Estimated by a model fitted to DFT

formula & method & remark & work of separation [J m-2] \\
\hline
film of Nb$_3$Sn(111) (Pm$\bar{3}$n) on CaHCl(001) (P4/nmm) & surrogate r2SCAN+rVV10 & this method failed a lab check: work of separation & 0.57 \\